At the ML-HSE06 with spin-orbit coupling level, Ag2MgS2 in P-3m1 shows a predicted band gap of 1.57 eV.

According to ML-GW (G0W0@r2SCAN), Ca14Sn9GeS32 in P-1 has a predicted band gap of 2.05 eV.

At the ML-HSE06 level, Na6BeZrF12 in I41/amd shows a predicted band gap of 8.67 eV.

At the ML-DD-r2SCANH with spin-orbit coupling level, Ba6Ca4Si2Tc3Ag3O26 in R-3 shows a predicted band gap of 2.12 eV.